triclinic Ni4Ti3Si4N3 [P-1]
functional: ML-r²SCAN
bulk modulus B0: 203 GPa